Estimated by a model fitted to DFT

Within estimated r2SCAN+rVV10, hexagonal NiAs (101̄1) covered by monoclinic Nb₆C₅ (111̄) is found to have a work per unit area to separate the interface into two free surfaces of 3.25 J/m².
Within estimated r2SCAN+rVV10, cubic Ir (110) covered by hexagonal NbSe₂ (0001) is found to have a work per unit area to separate the interface into two free surfaces of 2.1 J/m².
Within estimated r2SCAN+rVV10, I-4 Ti3Ge(110) on P21/c La2SiO5(100) (remark: this method failed a lab check: work of separation) is found to have a work per unit area to separate the interface into two free surfaces of 1.62 J/m².
tetragonal Ni₃P (110) covered by cubic NbIr₃ (110) was studied in estimated r2SCAN+rVV10, where its work per unit area to separate the interface into two free surfaces equals 3.85 J/m².
Within estimated r2SCAN+rVV10, orthorhombic ZrSi₂ (010) covered by cubic Cu₃Au (110) is found to have a work per unit area to separate the interface into two free surfaces of 3.66 J/m².
Within estimated r2SCAN+rVV10, orthorhombic BaI₂ (100) covered by triclinic HfZrO₄ (001) [baddeleyite (001)] is found to have a work per unit area to separate the interface into two free surfaces of 0.71 J/m².
Within estimated r2SCAN+rVV10, P63/mmc Mg(10-10) on P-3m1 Ni2In3(10-10) is found to have a work per unit area to separate the interface into two free surfaces of 2.07 J/m².
Within estimated r2SCAN+rVV10, tetragonal Nb₅Si₃ (110) covered by TiSi₂ (021) [Cmcm] is found to have a work per unit area to separate the interface into two free surfaces of 3.76 J/m².
cubic ZnS (110) covered by trigonal Rb₂PtC₂ (112̄0) was studied in estimated r2SCAN+rVV10, where its work per unit area to separate the interface into two free surfaces equals 0.68 J/m².
tetragonal Ta₄N₅ (001) covered by trigonal PtTe₂ (0001) was studied in estimated r2SCAN+rVV10, where its work per unit area to separate the interface into two free surfaces equals 1.1 J/m².
Within estimated r2SCAN+rVV10, cubic TiCoSb (110) covered by cubic Na (110) (remark: this method failed a lab check: work of separation) is found to have a work per unit area to separate the interface into two free surfaces of 1.32 J/m².
Within estimated r2SCAN+rVV10, cubic HoRh (100) covered by cubic Mo₃Al₂C (100) is found to have a work per unit area to separate the interface into two free surfaces of 4.67 J/m².
Within estimated r2SCAN+rVV10, orthorhombic ScGe (111) covered by orthorhombic PdSi (011) is found to have a work per unit area to separate the interface into two free surfaces of 2 J/m².
Cmcm ZrTe5(010) on P63mc CdS(10-10) was studied in estimated r2SCAN+rVV10 (remark: this method failed a lab check: work of separation), where its work per unit area to separate the interface into two free surfaces equals 0.27 J/m².
Within estimated r2SCAN+rVV10, tetragonal AgLaOS (102) covered by cubic BaZrO₃ (110) is found to have a work per unit area to separate the interface into two free surfaces of 1.03 J/m².
P63/mmc PtSn(10-10) on F-43m CdTe(110) was studied in estimated r2SCAN+rVV10 (remark: this method failed a lab check: work of separation), where its work per unit area to separate the interface into two free surfaces equals 0.74 J/m².